crystal	symmetry	method	bulk modulus [GPa]
La8Sb3S4Se	No. 166	ML-r²SCAN+rVV10	71
Mg5AsRh6	Cmmm	ML-DFT-r2SCAN	143